# Properties predicted by machine learning for real and hypothetical materials (not calculations)

[ML-r2SCAN] Sc5DySi2 in I4/mcm: elastic constant (C44) = 56.4 GPa
[ML-r2SCAN+rVV10] Sr3Ag2Fe2Sb4 (strontium silver iron antimonide) in P2_1/m: hydrostatic bulk modulus = 51 GPa
[ML-r2SCAN+rVV10] Cu(111) on YF3(001) (β-YF3 structure) (remark: this method failed a lab check): contact angle = 133 degrees
[ML-r2SCAN] GdMo11O48SY7 in C222_1: largest atomic moment = 7.0 μB